film of trigonal HfS2 (0001) on orthorhombic AlInN2 (010) [wurtzite (10-10)], coincidence cell 3
functional: ML-r²SCAN+rVV10
remark: this method failed a lab check
work of interfacial separation: 0.5 J/m²

scandium copper silicide (Sc3Cu2Si4) [C2/m]
functional: ML-r²SCAN
elastic shear modulus: 73 GPa

MgVPt6 intermetallic [P4/mmm]
functional: ML-r²SCAN
estimated band gap Eg: 0.0 eV

P21/m TaSe3(001) on Pnma Ca2Ge(001)
functional: ML-r²SCAN+rVV10 with HSE06 band edges
remark: this method failed a lab check
Schottky barrier to the conduction band: 0.6 eV

W [Pm-3n], dilute Y solute
functional: ML-r²SCAN
solution energy E_sol (elemental solute reference): 2.9 eV

thortveitite-structured Sc2Si2O7 (110)/CoAl (110) interface
functional: ML-r²SCAN+rVV10 with HSE06 band edges
Schottky barrier to the conduction band: 1.9 eV

amorphous Ta68H32 at 2.272 g/cm³
functional: ML-r²SCAN
remark: a learned potential made the glass
εs: 17

manganese cobalt rhodium antimonide (Mn2CoRh4Sb) [Pmmn], (001) facet
functional: ML-r²SCAN
vacuum work function: 4.5 eV